formula	space group	theory	result
NbBr4	C2/m	ML-r²SCAN+rVV10	effective mass of a hole (m*h) 9.8 m₀
NaSrYH6	P3	ML-DFT-r2SCAN	effective mass of a hole (m*h) 2.01 m₀
Cs2ThI2Br4	I4/mmm	ML-r²SCAN+U	effective mass of a hole (m*h) 1.76 m₀
Ag2Rh3Br5	C2/m	ML-r²SCAN+rVV10	effective mass of a hole (m*h) 1.86 m₀
Ba15Sr3SnBr4O30	C2/c	ML-r²SCAN+rVV10	effective mass of a hole (m*h) 6.0 m₀
HoY7O12	I212121	ML-DFT-r2SCAN	effective mass of a hole (m*h) 5.1 m₀
BaBiAuS3	P21/m	ML-r²SCAN+rVV10	effective mass of a hole (m*h) 1.05 m₀
GdYScSbO7	Imma	ML-DFT-r2SCAN	effective mass of a hole (m*h) 1.43 m₀
Rb2NaFe4AgCl16	I-42d	ML-r²SCAN+U+rVV10	effective mass of a hole (m*h) 14.9 m₀
ZrSe3	P21/m	ML-HSE06 with spin-orbit coupling where it matters, averaged at 300 K	⟨mh*⟩ (HSE06) 0.59 m₀
Cs4K9Th3Cd3F31	I4/mmm	ML-DFT-r2SCAN	effective mass of a hole (m*h) 6.9 m₀
CaH2	P-31m	ML-DFT-r2SCAN	effective mass of a hole (m*h) 0.70 m₀
C22H29BO4	P1	ML-r²SCAN+rVV10	effective mass of a hole (m*h) 12.5 m₀
Au8GeS6	Pna21	ML-DFT-r2SCAN	effective mass of a hole (m*h) 1.92 m₀
BaScAsO	Pmc21	ML-DFT-r2SCAN	effective mass of a hole (m*h) 0.72 m₀
KNa2In3Br6	C2/m	ML-r²SCAN+rVV10	effective mass of a hole (m*h) 1.52 m₀